formula & space group & system & theory & remark & transition level above valence band (0/-1) [eV] \\
\hline
Al2SeS2 & P3m1 & Se vacancy & ML-hybrid DFT (HSE06) & further charges may be stable & 2.3 \\
YBa2SbO6 & Fm-3m, no. 225 & N-on-O substitution (N_O) & ML-r²SCAN with HSE06 band edges & further charges may be stable & 2.2 \\
silver cadmium gallium oxide (AgCd2GaO4) & I-42m, no. 121 & N-on-O substitution (N_O) & ML-hybrid DFT (HSE06) & further charges may be stable & 1.3 \\
monoclinic Bi2Te4O11 & - & N-on-Te substitution (N_Te) & ML-r²SCAN with HSE06 band edges & further charges may be stable & 1.3 \\
C30H30N2O16Y2 & P-1, no. 2 & O monovacancy (V_O) & ML-DD-RSH-CAM & further charges may be stable & 5.7 \\
Y2Se3 (yttrium sesquiselenide) & Fddd, no. 70 & Zr-on-Y substitution (Zr_Y) & ML-r²SCAN+rVV10 with HSE06 band edges & further charges may be stable & 2.2 \\
Te2SeO7 & Pmn21, no. 31 & H in an interstitial position (H_i) & ML-hybrid DFT (HSE06) & further charges may be stable & 2.4 \\
BaC2O2P2 & R3c, no. 161 & O monovacancy (V_O) & ML-r²SCAN with HSE06 band edges & further charges may be stable & 3.5 \\